{"compound": "C2/m NbAs2(20-1) on Fm-3m NaBr(100)", "method": "ML-r²SCAN+rVV10", "remark": "this method failed a lab check", "work of separation [J/m^2]": 0.3}
{"compound": "C24H24CoN6O4", "space_group": "P-1, #2", "method": "ML-r²SCAN+rVV10", "average electron effective mass [m₀]": 11}
{"compound": "P-62m CaAgP(0001) on Ia-3 Sc2O3(100)", "method": "ML-r²SCAN+rVV10 with HSE06 band edges", "valence-band edge of the film above that of the substrate [eV]": 4.5}
{"compound": "AlB2-type yttrium disilicide (11-20)/orthorhombic AuSn4 (010)", "method": "ML-r²SCAN+rVV10", "remark": "this method failed a lab check", "work of separation [J/m^2]": 1.1}
{"compound": "Cr5B2P(001) surface", "space_group": "I4/mcm, #140", "method": "ML-DFT (r2SCAN)", "E_surf [J/m^2]": 2.2}
{"compound": "orthorhombic Bi2SiO5(010) surface", "space_group": "Cmc2_1, #36", "system": "from the bulk band edges", "method": "ML-DFT (r2SCAN)", "ionisation energy [eV]": 6.3}
{"compound": "KxNa1−xSbO3 (x = 0.5)/potassium niobate heterostructure (substrate: K0.5Ag0.5Ta0.75Sb0.25O3(001))", "method": "an ML model of a dielectric-dependent hybrid with spin–orbit coupling", "remark": "this method failed a lab check", "valence-band edge of the first layer above that of the second layer [eV]": -0.5}
{"compound": "SrSb2Pt2Rh2", "space_group": "P3m1", "method": "ML-DFT (r2SCAN)", "predicted E_gap [eV]": 0.0}
{"compound": "C5H7Br3N2", "space_group": "P21/c", "method": "ML-r²SCAN+rVV10", "hole effective mass [m₀]": 5}
{"compound": "KScTi2S6", "space_group": "P2_1/m, #11", "method": "ML-PBE0", "remark": "without LO-TO splitting", "ω_max(Γ) [cm-1]": 423}
{"compound": "Li3Pd4Te(310) surface", "space_group": "Im-3m, #229", "method": "ML-r²SCAN+rVV10", "workfunction [eV]": 3.8}
{"compound": "NaYTeSe", "space_group": "R-3m, #166", "method": "ML-r²SCAN+rVV10", "direction-averaged phonon thermal conductivity of the isotopically pure crystal at 300 K from the Boltzmann transport equation with r2SCAN [W/(m·K)]": 2.8}
{"compound": "amorphous La52Sr48 oxide", "method": "ML-r²SCAN+rVV10", "remark": "a learned potential made the glass", "gravimetric density [g/cc]": 5.3}
{"compound": "Re2P on 4H-SiC(0001)", "method": "ML-DFT (r2SCAN)", "interfacial energy γ [J/m^2]": 1.9}
{"compound": "Hg2GaSn", "space_group": "I-42d, #122", "system": "Hg_Sn + Sn_Hg antisite pair, charge: 0", "method": "ML-DFT (r2SCAN)", "defect formation energy E_form of a closely spaced antisite pair [eV]": 0.1}
{"compound": "Mn4Al3Sb", "space_group": "P4/nmm, #129", "method": "ML-DFT (r2SCAN)", "remark": "without LO-TO splitting", "ω_max(Γ) [cm-1]": 342}
{"compound": "Li2Ti2VN5", "space_group": "P-3m1, #164", "method": "ML-r²SCAN+rVV10", "static k value": 204}
{"compound": "Cd(NH3)4C2O4", "space_group": "P-1", "method": "ML-r²SCAN+rVV10", "average electron effective mass [m₀]": 0.7}
{"compound": "Hf3Sc2Ti3N10", "space_group": "Pnma, #62", "system": "at 300 K", "method": "ML-DFT (r2SCAN)", "isotopically pure κ_ph [W/(m·K)]": 4}
{"compound": "Mg4Co4Sn4Cl3F21", "space_group": "C2/c", "system": "(110) surface, from the bulk band edges", "method": "ML-hybrid DFT (HSE06)", "ionisation energy [eV]": 6.9}
{"compound": "Mo3Ru/a-Al2O3", "method": "ML-DFT (r2SCAN)", "remark": "a learned potential made the glass", "unrelaxed W_ad [J/m^2]": 2.3}
{"compound": "InxAl1−xAs (x = 0.8125)/Cd0.6875Mg0.3125S0.75Te0.25 heterostructure (substrate: InP(001))", "method": "ML-HSE06 with spin–orbit coupling", "remark": "this method failed a lab check", "conduction-band edge of the second layer above that of the first layer [eV]": 0.3}
{"compound": "Ni2V2O7", "space_group": "C2/c", "system": "Fe on V's site", "method": "an ML model of the study of a defect (r²SCAN, against HSE06's band edges)", "remark": "further charges may be stable", "E_form (mid-gap Fermi level, growth conditions favoring the defect) [eV]": 2.1}
{"compound": "Fe0.44Co0.32B0.24 amorphous alloy", "method": "ML-DFT (r2SCAN)", "remark": "a learned potential made the glass", "gravimetric density [g/cc]": 7.7}
{"compound": "Tm4BePt4S11", "space_group": "Cmm2", "method": "ML-r²SCAN+D4", "heat of formation [eV per atom]": -1.4}
{"compound": "a-Ga0.59Si0.21H0.17O0.03 (2.197 g/cm3)", "method": "ML-r²SCAN+rVV10", "remark": "a learned potential made the glass", "per-atom formation energy [eV per atom]": 0.1}
{"compound": "Hg2Al(BC4N4)3(CN)4", "space_group": "P3m1, #156", "method": "ML-HSE06+D3", "predicted E_gap [eV]": 6.4}
{"compound": "Si1−xGex (x = 0.28125)/Hg0.0625Zn0.9375S0.0625Se0.9375 heterostructure (substrate: Si0.5Ge0.5(001))", "method": "ML-HSE06 with spin–orbit coupling", "remark": "this method failed a lab check", "valence-band edge of the first layer above that of the second layer [eV]": 0.7}
{"compound": "Sr0.5Pb0.5Hf0.25Sn0.75O3/PbZr0.5Sn0.5O3 on KNb0.75Sb0.25O3(001)", "method": "an ML model of a dielectric-dependent hybrid with spin–orbit coupling", "remark": "this method failed a lab check", "valence-band edge of the first layer above that of the second layer [eV]": 0.0}
{"compound": "Rh2Pt6Cu(20-1) surface", "space_group": "C2/m, #12", "method": "ML-DFT (r2SCAN)", "E_surf [J/m^2]": 1.9}
{"compound": "C49-TiSi2 on AlP(110)", "method": "ML-r²SCAN with HSE06 band edges", "remark": "this method failed a lab check", "n-type Schottky barrier height [eV]": 0.7}
{"compound": "WRh2Pt", "space_group": "Ama2, #40", "method": "ML-DFT (r2SCAN)", "orientation-averaged linear expansion coefficient α(300 K) [ppm/K]": 7}